Formula, Space group, Method, Refractive index at a wavelength of 589 nm
Bi3AsS3, P21/m, ML-r²SCAN+rVV10 shifted to the HSE06 gap, 4.06
AlScBaS₄, P4/nbm, ML-r²SCAN+rVV10 shifted to the HSE06 gap, 2.32
CuLa₃O₅, Pnma, ML-r²SCAN shifted to the HSE06 gap, 2.10
In₄H₄S₄, P2₁/c, ML-r²SCAN+rVV10 shifted to the HSE06 gap, 2.64